Rough figures, taken from calculations and perturbed at random

[approximate HSE06] monoclinic HfO2, Mg occupying one Hf site immediately neighbouring W occupying one Hf site (remark: the host may rearrange around Mg_Hf–W_Hf(+2)): E_C − ε(+2/0) = 5.1 eV